Values estimated by a neural network (not calculations).

Crystal, Theory, Electron barrier [eV]
Pt3Sn(111) on YAlO3(001) (orthorhombic perovskite structure), ML-r2SCAN+rVV10 with HSE06 band edges, 4.1
Na(110)–MgTiO₃(0001) interface, ML-r2SCAN+rVV10 with HSE06 band edges, 0.6
Al₃Sc(111)–BaO-ended BaTiO₃(001) interface, ML-r2SCAN+rVV10 with HSE06 band edges, 0.3
Y(0001)–CaF₂(110) interface, ML-r2SCAN+rVV10 with HSE06 band edges, 2.1
Ga(010)–LiGaO₂(100) interface, ML-r2SCAN+rVV10 with HSE06 band edges, 1.5
Cd(0001)–tetragonal zirconia-structured HfO₂(001) interface, ML-r2SCAN+rVV10 with HSE06 band edges, 1.2
Bi(0001)–LiTaO₃(11−20) interface, ML-r2SCAN+rVV10 with HSE06 band edges, 1.4
Pb(111)–LaInO₃(001) interface, ML-r2SCAN+rVV10 with HSE06 band edges, 1.5
Au(111)–MgTiO₃(0001) interface, ML-r2SCAN+rVV10 with HSE06 band edges, 3.3
Cu₃Au(111)–Hf-ended SrHfO₃(010) interface, ML-r2SCAN+rVV10 with HSE06 band edges, 2.7
Au(001)–YVO₄(110) interface, ML-r2SCAN+rVV10 with HSE06 band edges, 0.6
W(110)–ZrO2-ended BaZrO₃(001) interface, ML-r2SCAN+rVV10 with HSE06 band edges, 1.2
Bi(0001)–La₂SiO₅(−101) interface, ML-r2SCAN+rVV10 with HSE06 band edges, 3.3
Al(001)–quartz-structured SiO₂(0001) interface, ML-r2SCAN+rVV10 with HSE06 band edges, 2.3
Pt(111)–CaF₂(110) interface, ML-r2SCAN+rVV10 with HSE06 band edges, 5.6
In(101)–Sr₂TiO₄(001) interface, ML-r2SCAN+rVV10 with HSE06 band edges, 0.3
Cu(001)–MgF₂(110) interface, ML-r2SCAN+rVV10 with HSE06 band edges, 2.8
RuAl(110)–K-ended KMgF₃(001) interface, ML-r2SCAN+rVV10 with HSE06 band edges, 4.9
Cu(001) on Ga2O3(01−12) (corundum structure), ML-r2SCAN+rVV10 with HSE06 band edges, 1.3
Ni(111)–MgSiN₂(010) interface, ML-r2SCAN+rVV10 with HSE06 band edges, 3.0
W(110) on Mg-ended KMgF3(001) (cubic perovskite structure), ML-r2SCAN+rVV10 with HSE06 band edges, 4.3
Na(110)–polar orthorhombic hafnia-structured ZrO₂(100) interface, ML-r2SCAN+rVV10 with HSE06 band edges, 0.7
CuZn(110) on LiCl(110) (rock salt structure), ML-r2SCAN+rVV10 with HSE06 band edges, 4.1
Pt(001)–BaWO₄(101) interface, ML-r2SCAN+rVV10 with HSE06 band edges, 3.3